ML estimates for known or invented materials.

Task: estimate the ML-DFT-r2SCAN result for non-crystalline tungsten-iron-boron (80 at.% W, 10 at.% Fe and 10 at.% B) (remark: a learned potential made the glass; the modulus is about 15% above a fully relaxed glass's).
Answer: Young's modulus 229 GPa

Task: estimate the ML-r2SCAN+rVV10 result for amorphous Al93Sb7 oxide (remark: a learned potential made the glass).
Answer: Young's modulus 163 GPa

Task: estimate the ML-r2SCAN+rVV10 result for glassy Se0.61Ge0.22P0.17 (remark: a learned potential made the glass).
Answer: Young's modulus 16.4 GPa

Task: estimate the ML-r2SCAN+rVV10 result for glassy BCH (atomic ratio B:C:H = 34:63:3, density 2.732 g/cm³) (remark: a learned potential made the glass).
Answer: Young's modulus 442 GPa

Task: estimate the ML-r2SCAN+rVV10 result for glassy As0.57S0.43 (remark: a learned potential made the glass).
Answer: Young's modulus 16.9 GPa

Task: estimate the ML-DFT-r2SCAN result for non-crystalline W0.58Ti0.42 (remark: a learned potential made the glass; the modulus is about 15% above a fully relaxed glass's).
Answer: Young's modulus 146 GPa

Task: estimate the ML-r2SCAN+rVV10 result for amorphous La57Zr34C9 (density 2.505 g/cm³) (remark: a learned potential made the glass).
Answer: Young's modulus 49.5 GPa

Task: estimate the ML-DFT-r2SCAN result for amorphous Fe65Ga18Al17 (remark: a learned potential made the glass; the modulus is about 15% above a fully relaxed glass's).
Answer: Young's modulus 127 GPa

Task: estimate the ML-r2SCAN+rVV10 result for glassy Te0.61Sb0.34Zn0.05 (remark: a learned potential made the glass).
Answer: Young's modulus 21.2 GPa

Q: What does ML-r2SCAN+rVV10 give for glassy yttrium-carbon (30 at.% Y and 70 at.% C, density 2.368 g/cm³) (remark: a learned potential made the glass)?
A: The Young's modulus is 152 GPa.

Task: estimate the ML-DFT-r2SCAN result for glassy Fe0.55Si0.17B0.16P0.12 (remark: a learned potential made the glass; the modulus is about 15% above a fully relaxed glass's).
Answer: Young's modulus 174 GPa

Q: What does ML-r2SCAN+rVV10 give for glassy silicon-boron-nitrogen (9 at.% Si, 49 at.% B and 42 at.% N, density 1.833 g/cm³) (remark: a learned potential made the glass)?
A: The Young's modulus is 114 GPa.

Task: estimate the ML-DFT-r2SCAN result for amorphous Fe39Y20Co16Ga25 (remark: a learned potential made the glass; the modulus is about 15% above a fully relaxed glass's).
Answer: Young's modulus 86 GPa

Task: estimate the ML-r2SCAN+rVV10 result for amorphous Si0.29C0.47H0.24 (density 2.100 g/cm³) (remark: a learned potential made the glass).
Answer: Young's modulus 148 GPa

Q: What does ML-r2SCAN+rVV10 give for amorphous Si69In31 oxide (remark: a learned potential made the glass)?
A: The Young's modulus is 70 GPa.

Task: estimate the ML-DFT-r2SCAN result for non-crystalline Cu0.46B0.3Al0.15P0.09 (remark: a learned potential made the glass; the modulus is about 15% above a fully relaxed glass's).
Answer: Young's modulus 125 GPa

Task: estimate the ML-r2SCAN+rVV10 result for glassy C0.93B0.07 (density 2.472 g/cm³) (remark: a learned potential made the glass).
Answer: Young's modulus 348 GPa

Q: What does ML-r2SCAN+rVV10 give for glassy Zn0.9In0.06Si0.04Ox (remark: a learned potential made the glass)?
A: The Young's modulus is 89 GPa.

Q: What does ML-r2SCAN+rVV10 give for amorphous Al72B28 oxynitride with 68% N (remark: a learned potential made the glass)?
A: The Young's modulus is 196 GPa.

Task: estimate the ML-r2SCAN+rVV10 result for amorphous Hf52Ta24Si14Al10 oxynitride with 45% N (remark: a learned potential made the glass).
Answer: Young's modulus 155 GPa

Task: estimate the ML-r2SCAN+rVV10 result for glassy Te0.92Ta0.08 (remark: a learned potential made the glass).
Answer: Young's modulus 20.1 GPa

Task: estimate the ML-r2SCAN+rVV10 result for glassy Hf0.7Ge0.26Ta0.04O2.02 (remark: a learned potential made the glass).
Answer: Young's modulus 123 GPa

Task: estimate the ML-r2SCAN+rVV10 result for amorphous Ge50Sn47Sb3 oxide (remark: a learned potential made the glass).
Answer: Young's modulus 84 GPa

Q: What does ML-r2SCAN+rVV10 give for glassy gallium indium oxide (Ga0.58In0.42O1.5) (remark: a learned potential made the glass)?
A: The Young's modulus is 114 GPa.